ML estimates for real and hypothetical materials.

We ran ML-HSE06 on a-Se76Si24 (remark: a learned potential made the glass) and found that its predicted bandgap energy with band tails omitted is 2.71 eV.
When a-La2O3-MgO-Ta2O5 (37 mol% La2O3 and 11.1 mol% Ta2O5, balance MgO) is calculated with ML-HSE06 (remark: a learned potential made the glass), the predicted E_g including tail states is 4.92 eV.
When amorphous Sc40As39Sr21 oxide is calculated with ML-r2SCAN (remark: a learned potential made the glass), the predicted E_g including tail states is 3.87 eV.
We ran ML-r2SCAN+D3 on a-Se93Ge7 (remark: a learned potential made the glass) and found that its predicted bandgap energy with band tails omitted is 1.68 eV.
When amorphous Si62La21Ti17 oxide is calculated with ML-HSE06 (remark: a learned potential made the glass), the predicted E_g including tail states is 4.84 eV.
We ran ML-r2SCAN+D3 on a-As57Te31Ga12 (remark: a learned potential made the glass) and found that its predicted bandgap energy with band tails omitted is 1.15 eV.
We ran ML-r2SCAN on a-MgO-Y2O3-SiO2-Sc2O3 (32.1 mol% SiO2, 21 mol% Y2O3 and 2.5 mol% Sc2O3, balance MgO) (remark: a learned potential made the glass) and found that its predicted E_g including tail states is 4.28 eV.
When amorphous S oxynitride with 23% N is calculated with ML-r2SCAN (remark: a learned potential made the glass), the predicted E_g including tail states is 3.07 eV.